ML estimates for possibly hypothetical materials (not simulated directly)

With ML-r²SCAN, we obtain for (Y,Mo)Ox-inserted amorphous SiO2/HfO2 (inserted cations: 75% Y, 25% Mo) (remark: a learned potential made the glass; this method failed a lab check; the HfO2 is largely crystalline) a threshold shift of -0.318 V.

Calculations on amorphous SiO2/HfO2 with an oxide layer of 50% Mg and 50% Yb with ML-r²SCAN (remark: a learned potential made the glass; this method failed a lab check; the HfO2 is largely crystalline) yield a threshold shift of -0.306 V.

With ML-r²SCAN, we obtain for amorphous SiO2/HfO2 with an oxide layer of 75% Tb and 25% Po (remark: a learned potential made the glass; this method failed a lab check; the HfO2 is largely crystalline) a threshold shift of -0.698 V.

With ML-r²SCAN, we obtain for a-SiO2/TmO_x/a-HfO2 (10.9×10¹⁴ Tm atoms/cm² in the interlayer) (remark: a learned potential made the glass; this method failed a lab check; the HfO2 is largely crystalline) a threshold shift of -0.244 V.

Calculations on (V,Te)Ox-inserted amorphous SiO2/HfO2 (inserted cations: 75% V, 25% Te) with ML-r²SCAN (remark: a learned potential made the glass; this method failed a lab check; the HfO2 is largely crystalline) yield a threshold shift of -0.474 V.

With ML-r²SCAN, we obtain for (Eu,Rb)Ox-inserted amorphous SiO2/HfO2 (inserted cations: 75% Eu, 25% Rb) (remark: a learned potential made the glass; this method failed a lab check; the HfO2 is largely crystalline) a threshold shift of -0.847 V.

Calculations on an amorphous SiO2/HfO2 stack with a layer of silver oxide with ML-r²SCAN (remark: a learned potential made the glass; this method failed a lab check; the HfO2 is largely crystalline) yield a threshold shift of -0.945 V.

With ML-r²SCAN, we obtain for (Th,Ga)Ox-inserted amorphous SiO2/HfO2 (inserted cations: 75% Th, 25% Ga) (remark: a learned potential made the glass; this method failed a lab check; the HfO2 is largely crystalline) a threshold shift of -0.291 V.

With ML-r²SCAN, we obtain for an amorphous SiO2/HfO2 stack with an oxide layer whose cations are 50% lanthanum and 50% calcium at a combined areal density of 10.9×10¹⁴ cm⁻² (remark: a learned potential made the glass; this method failed a lab check; the HfO2 is largely crystalline) a threshold shift of -0.800 V.

Calculations on a-SiO2/VO_x/a-HfO2 (3.6×10¹⁴ V atoms/cm² in the interlayer) with ML-r²SCAN (remark: a learned potential made the glass; this method failed a lab check; the HfO2 is largely crystalline) yield a threshold shift of -0.233 V.

With ML-r²SCAN, we obtain for (Nd,Be)Ox-inserted amorphous SiO2/HfO2 (inserted cations: 75% Nd, 25% Be) (remark: a learned potential made the glass; this method failed a lab check; the HfO2 is largely crystalline) a threshold shift of -0.463 V.

With ML-r²SCAN, we obtain for (Mo,Y)Ox-inserted amorphous SiO2/HfO2 (inserted cations: 50% Mo, 50% Y) (remark: a learned potential made the glass; this method failed a lab check; the HfO2 is largely crystalline) a threshold shift of -0.257 V.

Calculations on (Mo,In)Ox-inserted amorphous SiO2/HfO2 (inserted cations: 75% Mo, 25% In) with ML-r²SCAN (remark: a learned potential made the glass; this method failed a lab check; the HfO2 is largely crystalline) yield a threshold shift of -0.233 V.

With ML-r²SCAN, we obtain for (Li,Be)Ox-inserted amorphous SiO2/HfO2 (inserted cations: 75% Li, 25% Be) (remark: a learned potential made the glass; this method failed a lab check; the HfO2 is largely crystalline) a threshold shift of -0.677 V.

Calculations on (Dy,Ho)Ox-inserted amorphous SiO2/HfO2 (inserted cations: 50% Dy, 50% Ho) with ML-r²SCAN (remark: a learned potential made the glass; this method failed a lab check; the HfO2 is largely crystalline) yield a threshold shift of -0.361 V.

Calculations on (Ce,Sn)Ox-inserted amorphous SiO2/HfO2 (inserted cations: 50% Ce, 50% Sn) with ML-r²SCAN (remark: a learned potential made the glass; this method failed a lab check; the HfO2 is largely crystalline) yield a threshold shift of -0.310 V.

Calculations on (Ta,Tl)Ox-inserted amorphous SiO2/HfO2 (inserted cations: 75% Ta, 25% Tl) with ML-r²SCAN (remark: a learned potential made the glass; this method failed a lab check; the HfO2 is largely crystalline) yield a threshold shift of -0.452 V.

Calculations on (Sr,Tm)Ox-inserted amorphous SiO2/HfO2 (inserted cations: 75% Sr, 25% Tm) with ML-r²SCAN (remark: a learned potential made the glass; this method failed a lab check; the HfO2 is largely crystalline) yield a threshold shift of -0.974 V.

Calculations on (Sc,Ba)Ox-inserted amorphous SiO2/HfO2 (inserted cations: 75% Sc, 25% Ba) with ML-r²SCAN (remark: a learned potential made the glass; this method failed a lab check; the HfO2 is largely crystalline) yield a threshold shift of -0.560 V.

Calculations on (Zr,Yb)Ox-inserted amorphous SiO2/HfO2 (inserted cations: 75% Zr, 25% Yb) with ML-r²SCAN (remark: a learned potential made the glass; this method failed a lab check; the HfO2 is largely crystalline) yield a threshold shift of -0.101 V.

Calculations on (U,Nb)Ox-inserted amorphous SiO2/HfO2 (inserted cations: 75% U, 25% Nb) with ML-r²SCAN (remark: a learned potential made the glass; this method failed a lab check; the HfO2 is largely crystalline) yield a threshold shift of -0.248 V.

With ML-r²SCAN, we obtain for (Be,Y)Ox-inserted amorphous SiO2/HfO2 (inserted cations: 75% Be, 25% Y) (remark: a learned potential made the glass; this method failed a lab check; the HfO2 is largely crystalline) a threshold shift of -0.070 V.

Calculations on (Ba,Pa)Ox-inserted amorphous SiO2/HfO2 (inserted cations: 50% Ba, 50% Pa) with ML-r²SCAN (remark: a learned potential made the glass; this method failed a lab check; the HfO2 is largely crystalline) yield a threshold shift of -0.688 V.

With ML-r²SCAN, we obtain for (Sr,Mg)Ox-inserted amorphous SiO2/HfO2 (inserted cations: 75% Sr, 25% Mg) (remark: a learned potential made the glass; this method failed a lab check; the HfO2 is largely crystalline) a threshold shift of -1.007 V.